Throughout this document, values are a machine-learned model's estimates of what the named functional would produce, not calculations or measurements. Some random noise has been added.

For As on Ge's site next to Cu on Ge's site in zinc-blende SiGe (F-43m, an ordered alloy), we find the ML-HSE complex binding energy (energy cost of separating the pair) for neutral defects to be about 1.3 eV.
Evaluating the binding energy Eb (neutral pair from neutral constituents, energy cost of separating the pair) for Ca on Si's site next to Pt on Si's site in diamond cubic Si (Fd-3m) with ML-HSE gives 1.63 eV.
In the ML-HSE description of interstitial Al next to interstitial W in diamond cubic Si (Fd-3m), the association energy (positive means attraction) for neutral defects is 1.05 eV.
System: interstitial cobalt bound to a dopant-vacancy complex of composition AsV in diamond-cubic germanium (Fd3̄m, #227) (remark: all defects neutral); functional: ML-HSE; binding energy of the added interstitial: 3.21 eV.
Note on the dopant-decorated vacancy Te3MgV in diamond cubic silicon (remark: all defects neutral): total cluster binding energy with ML-HSE is 10.1 eV.
The predicted pairing energy (energy released on pairing) for neutral defects for a carbon-on-germanium substitution complexed with a tantalum interstitial in zinc-blende Si0.5Ge0.5 (alloy with ordered site occupancy), using ML-HSE, is 0.6 eV.
Q: What is the ML-HSE binding energy E_b (> 0 is attractive) for neutral defects for Cd on Si's site next to Sn on Si's site in zinc-blende SiGe (F-43m, an ordered alloy)? A: 0.3 eV.
According to ML-HSE, the stepwise interstitial binding energy for a vacancy whose nearest neighbours include two Sb in α-Ge with a single copper interstitial attached (remark: all defects neutral) equals 3.1 eV.
With the ML-HSE functional, the attachment energy (one extra neutral interstitial joining a neutral cluster, positive if bound) for the F_i defect added to a complex of one vacancy and four S on adjoining lattice sites in silicon (Si) works out to 1.8 eV.
The table lists the ML-HSE binding energy of the complex (neutral pair from neutral constituents, isolated defects minus complex) for a substitutional Hf atom neighboring a substitutional Si atom in diamond-cubic germanium (No. 227) as about 0.5 eV.
Entry for a dopant-vacancy complex of composition B3AsV in α-germanium: ML-HSE vacancy-dopant cluster binding energy (amount by which the neutral cluster lies below all its isolated neutral parts) = about 2.0 eV.
Note on a dopant-vacancy complex of composition Mg3TeV in diamond-cubic germanium: vacancy-dopant cluster binding energy (amount by which the neutral cluster lies below all its isolated neutral parts) with ML-HSE is about 5.4 eV.
With ML-HSE, the association energy (neutral pair from neutral constituents, > 0 is attractive) for Hf replacing Ge paired with Sb replacing Ge in zinc-blende Si0.5Ge0.5 (F-43m, #216, ordered arrangement of the alloy atoms) is about 0.6 eV.
For the complex binding energy (neutral defects, isolated defects minus complex) for the H_Ge–Clᵢ pair in diamond-cubic Ge (Fd3̄m), the ML-HSE value is 2.3 eV.
